Surrogate-model predictions for materials that may not exist (not calculations).

With ML-r²SCAN, we obtain for a (101)-oriented surface of B₂Ba₂O₁₄Si₄Sr (I4̄2m) an E_vac − E_VBM of 4.94 eV. With ML-HSE, we obtain for Bi vacancy in Bi24O37 (P1) (remark: further charges may be stable) a transition level ε(+/0) measured from the VBM of 0.78 eV.